Machine-learning estimates for known or invented materials (not first-principles results)

Ti₂CH₂ (P-3m1) by ML-r²SCAN → resistivity ρ at 300 K 11.3 μΩ·cm
PdCo (Pmma) by ML-PBEsol → resistivity ρ at 300 K 3.25 μΩ·cm
Al₅Mg₇La (P-1) by ML-r²SCAN → resistivity ρ at 300 K 21.2 μΩ·cm
Al₄Ga₃ (R-3m) by ML-PBEsol → resistivity ρ at 300 K 5.1 μΩ·cm
AlPd₄ (I4/m) by ML-r²SCAN → resistivity ρ at 300 K 7.5 μΩ·cm
GaFe₃Si₂ (P4/mmm) by ML-r²SCAN → resistivity ρ at 300 K 7.9 μΩ·cm
Al₃Nb₂U₄C₃ (P4mm) by ML-r²SCAN → resistivity ρ at 300 K 98 μΩ·cm
Al₂Cu₂Ni₂VHf (P-4m2) by ML-r²SCAN → resistivity ρ at 300 K 59 μΩ·cm
La₇NiTePt₇ (Immm) by ML-PBEsol → resistivity ρ at 300 K 39.9 μΩ·cm
Ga₂Ru₂Tb (P-3m1) by ML-r²SCAN → resistivity ρ at 300 K 39.6 μΩ·cm
Hf3ScCu8Ge4 (P-3m1) by ML-PBEsol + SOC → resistivity ρ at 300 K 36.5 μΩ·cm
BaPdSn3 (I4mm) by ML-PBEsol + SOC → resistivity ρ at 300 K 20.9 μΩ·cm
Pt₂MoSn₄ZnBa₂ (P-3m1) by ML-r²SCAN → resistivity ρ at 300 K 60 μΩ·cm
Al₇Na (Fm-3m) by ML-r²SCAN → resistivity ρ at 300 K 5.6 μΩ·cm
PdCo₄N₆ (P-6m2) by ML-r²SCAN → resistivity ρ at 300 K 33.3 μΩ·cm
Y₅Ge₂Sb (I4/mcm) by ML-PBEsol + SOC → resistivity ρ at 300 K 120 μΩ·cm
Mo5Ga2P (I4/mcm) by ML-r²SCAN → resistivity ρ at 300 K 60 μΩ·cm
NbRu₂Si (Fm-3m) by ML-PBEsol → resistivity ρ at 300 K 97 μΩ·cm
ZnY₅S₄ (I4/m) by ML-r²SCAN → resistivity ρ at 300 K 39.8 μΩ·cm
GaZr₂C (R3m) by ML-r²SCAN → resistivity ρ at 300 K 22.8 μΩ·cm
PtZrC₂ (Amm2) by ML-r²SCAN → resistivity ρ at 300 K 36.9 μΩ·cm
V2Pt (Fmmm) by ML-r²SCAN → resistivity ρ at 300 K 27.9 μΩ·cm
BaPt3Sb (P4mm) by ML-r²SCAN → resistivity ρ at 300 K 39.3 μΩ·cm
PtCu7 (Im-3) by ML-r²SCAN → resistivity ρ at 300 K 3.60 μΩ·cm